Estimated by a model fitted to DFT

ML-estimated r²SCAN+rVV10 gives a film of Fm-3m YSe(100) on Pnma Ru<sub>4</sub>Si<sub>3</sub>(001) a work per unit area to separate the interface into two free surfaces of 2.44 J/m^2.

ML-estimated r²SCAN+rVV10 predicts that Fm-3m Cu(110) on Cmmm Ta5B6(111) has a work per unit area to separate the interface into two free surfaces of 3.87 J/m^2.